| crystal | symmetry | theory | lowest Drude plasma frequency [eV] |
|---|---|---|---|
| rhombohedral HfScGa$_3$Sn$_{12}$Ru$_3$ | R3 | ML-r²SCAN | 1.82 |
| orthorhombic Co$_5$Ga$_2$As | Pbam | ML-r²SCAN | 1.93 |
| tetragonal Mg$_2$Rh$_5$Ga$_2$As | P4/mbm | ML-r²SCAN | 2.63 |
| Zr2TiC2 | P-6m2 | ML-r²SCAN | 2.10 |
| tetragonal Zr$_{12}$ZnAl$_3$ | P4/mmm | ML-r²SCAN | 3.01 |
| tetragonal YBeSi$_3$ | I4mm | ML-r²SCAN | 4.05 |
| triclinic BaEuSn$_2$Bi$_3$ | P1 | ML-r²SCAN+rVV10 | 1.25 |
| monoclinic CaTa$_4$O$_8$ | Cm | ML-r²SCAN+rVV10 | 0.98 |
| monoclinic AlMn$_3$Rh$_4$ | C2 | ML-r²SCAN | 2.44 |
| rhombohedral La$_2$Pd$_5$Ba$_{12}$ | R$\bar{3}$m | ML-r²SCAN | 1.34 |
| tetragonal Ba$_2$Bi$_4$Sn | I4/mmm | ML-r²SCAN+rVV10 | 3.57 |
| orthorhombic Y$_2$Pd$_4$Zn$_3$ | Cmce | ML-r²SCAN | 2.82 |